formula; space group; method; cohesive energy with SOC [eV per atom]
LaY2O4HSe; R-3m, #166; ML-r2SCAN+rVV10; 6.31
Al2Pt8Ta; C2/m, #12; ML-r2SCAN meta-GGA; 5.81